ML-r2SCAN gives amorphous Sr18.1Ta7.9Y7.5Si5.9O60.7 (remark: a learned potential made the glass) a per-atom formation energy of -3.27 eV atom⁻¹.

ML-r2SCAN gives amorphous zirconium-niobium-zinc (87 at.% Zr, 9 at.% Nb and 4 at.% Zn) (remark: a learned potential made the glass) a gravimetric density of 6.69 g/cm^3.